At the ML-r2SCAN level, SrCrP$_2$Rh$_8$N in Pm shows a ρλ along the most favorable axis of 15.8 ×10⁻¹⁶ Ω m².
According to ML-r2SCAN+rVV10, Sn$_4$Ni$_8$Mg$_7$CaGe$_4$ in P$\bar{3}$m1 has a density of states at the Fermi energy of 0.366 per eV per atom.
At the ML-r2SCAN level, Pt$_3$Ga$_2$Fe$_3$ in P$\bar{1}$ shows a Fermi-level density of states g(E$_F$) in the presence of SOC of 0.442 per eV per atom.
At the ML-r2SCAN level, Mo5V5Ge6 in Amm2 shows a cohesive energy of 4.95 eV atom⁻¹.
According to ML-r2SCAN, Ce$_2$O$_2$Se in I4/mmm has a 33 component of the elastic stiffness tensor in Voigt notation of 122 GPa.
At the ML-r2SCAN level, Os$_4$SrB$_4$ in P4$_2$/n shows a maximum ρλ over the transport axes of 27.2 ×10⁻¹⁶ Ω m².
At the ML-r2SCAN shifted to the HSE06 gap level, Mo$_2$Rb$_3$O$_6$Br$_3$ in P6$_3$/mmc shows a direct-transition absorption onset at α = 10 × 10⁴ cm⁻¹ of 4.21 eV.
At the ML-r2SCAN+rVV10 level, VTi$_3$Se$_8$ in C2/m shows a ρλ along the most favorable axis of 37.6 ×10⁻¹⁶ Ω m².
According to ML-r2SCAN with spin–orbit coupling, CaH$_2$P$_2$O$_7$ in C2/c has a conduction-band spin-splitting coefficient α of 0.0000 eV Å.
At the ML-r2SCAN level, Hf7ScBe39Ir5 in P4/mmm shows an imaginary part of the interband dielectric function at 5 eV of 9.7.
According to ML-r2SCAN, Rh$_4$TiTh$_2$Ge$_3$ in P$\bar{4}$m2 has a visible transmittance T$_{vis}$ at a film thickness of 10 nm of 23.2 %.
At the ML-r2SCAN level, RhNi$_4$Ca in Cmmm shows an optical absorption per unit volume of a small spherical particle in water between 700 and 1350 nm of 4.10 μm²/μm³.
At the ML-r2SCAN level, AgYGe in F$\bar{4}$3m (for T = 300 K) shows a percentage contribution of four-phonon processes to the scattering of heat-carrying phonons of 9.9.
According to ML-r2SCAN, AlHf$_2$C in R$\bar{3}$m has a universal elastic anisotropy (A$_U$) of 0.235.
According to ML-r2SCAN, Ni8GeAs3Te4 in R-3m has an ω$_p$,min of 3.10 eV.
At the ML-r2SCAN level, C$_{10}$H$_6$N$_6$O$_3$ in P$\bar{1}$ shows a r2SCAN band gap without spin-orbit coupling of 2.26 eV.